# Predictions of a model fitted to DFT for known or invented materials (not first-principles results)

[ML-r²SCAN, quasi-harmonic to first order] Cu2MgSr3VZn8 in R-3m, #166: mean linear thermal expansion coefficient at room temperature from r2SCAN = 18.4 ×10⁻⁶ K⁻¹
[ML-DFT (r2SCAN)] Ba6Ga2GeNbO13 in Pc, #7: α_V/3 at room temperature = 11.7 ×10⁻⁶ K⁻¹
[ML-r²SCAN, quasi-harmonic to first order] Hf2Se5 in P21/m, #11: mean linear thermal expansion coefficient at room temperature from r2SCAN = 12.5 ×10⁻⁶ K⁻¹
[ML-DFT (r2SCAN)] Bi2CaCs2Sr in P-4m2, #115: α_V/3 at room temperature = 20.4 ×10⁻⁶ K⁻¹